ML-r2SCAN predicts that MgSc7Al4Ru4 in P4/mmm has a resistivity ρ at 300 K of 23 μΩ-cm. ML-r2SCAN gives VCu2 in I4/mmm a resistivity ρ at 300 K of 13 μΩ-cm. ML-r2SCAN gives SiNiPdAu in Imma a resistivity ρ at 300 K of 15 μΩ-cm. ML-r2SCAN predicts that ThNi2Ge2 in I4/mmm has a resistivity ρ at 300 K of 24 μΩ-cm. ML-r2SCAN gives tantalum niobium boride (TaNbB2) in Pmn21 a resistivity ρ at 300 K of 12 μΩ-cm. ML-PBEsol + spin-orbit coupling gives CaCo2 intermetallic in Fd-3m a resistivity ρ at 300 K of 27 μΩ-cm. ML-PBEsol gives Co3Ge3P9Ir5 in Pm-3m a resistivity ρ at 300 K of 46 μΩ-cm. ML-r2SCAN gives HoMgEr intermetallic in P-62m a resistivity ρ at 300 K of 81 μΩ-cm. ML-PBEsol + spin-orbit coupling gives PtIn2 intermetallic in Fm-3m a resistivity ρ at 300 K of 7 μΩ-cm. ML-r2SCAN gives YRhPdZn in F-43m a resistivity ρ at 300 K of 14 μΩ-cm. ML-PBEsol gives ZnZr4 in R-3m a resistivity ρ at 300 K of 58 μΩ-cm. ML-r2SCAN predicts that Sr5Nd5Ge6O2 in P63/mcm has a resistivity ρ at 300 K of 217 μΩ-cm. ML-r2SCAN predicts that zinc tantalum nitride (ZnTaN2) in P3m1 has a resistivity ρ at 300 K of 68 μΩ-cm. ML-PBEsol gives iron cobalt antimonide (FeCo3Sb12) in R-3 a resistivity ρ at 300 K of 77 μΩ-cm. ML-PBEsol gives calcium nickel arsenide (CaNi2As2) in I4/mmm a resistivity ρ at 300 K of 23 μΩ-cm. ML-r2SCAN gives lanthanum cadmium carbide (La6Cd23C) in Fm-3m a resistivity ρ at 300 K of 99 μΩ-cm. ML-PBEsol + spin-orbit coupling predicts that scandium titanium silver phosphide (ScTi2Ag5P4) in P1 has a resistivity ρ at 300 K of 68 μΩ-cm. ML-PBEsol predicts that scandium aluminum germanide (Sc4Al3Ge) in Pmm2 has a resistivity ρ at 300 K of 47 μΩ-cm. ML-r2SCAN predicts that calcium rhodium boride (Ca2Rh5B4) in Fmmm has a resistivity ρ at 300 K of 45 μΩ-cm. ML-PBEsol + spin-orbit coupling gives molybdenum nitride (Mo2N) in P63/mmc a resistivity ρ at 300 K of 24 μΩ-cm. ML-r2SCAN predicts that Mg3Ag2 intermetallic in I4/mmm has a resistivity ρ at 300 K of 5 μΩ-cm. ML-r2SCAN predicts that Rh5Cu in P4/mmm has a resistivity ρ at 300 K of 11 μΩ-cm. ML-r2SCAN predicts that La5RhAu9 intermetallic in I4mm has a resistivity ρ at 300 K of 38 μΩ-cm. ML-PBEsol + spin-orbit coupling predicts that titanium selenide (Ti3Se2) in I4/mmm has a resistivity ρ at 300 K of 33 μΩ-cm. ML-r2SCAN gives CuPd in Pm-3m a resistivity ρ at 300 K of 3.3 μΩ-cm. ML-r2SCAN gives Hf2CN in R-3m a resistivity ρ at 300 K of 11 μΩ-cm. ML-r2SCAN gives La4Sb3Se in Pm-3m a resistivity ρ at 300 K of 28 μΩ-cm. ML-r2SCAN gives Tb3Mg7Ni3Rh intermetallic in Pmma a resistivity ρ at 300 K of 42 μΩ-cm. ML-r2SCAN predicts that Hf4SiC3 in P63/mmc has a resistivity ρ at 300 K of 23 μΩ-cm. ML-PBEsol + spin-orbit coupling predicts that Pt5GaC in P4/mmm has a resistivity ρ at 300 K of 41 μΩ-cm. ML-r2SCAN gives B4NbCN4 in Pmm2 a resistivity ρ at 300 K of 23 μΩ-cm. ML-PBEsol + spin-orbit coupling predicts that CrCo4Sn intermetallic in F-43m has a resistivity ρ at 300 K of 65 μΩ-cm.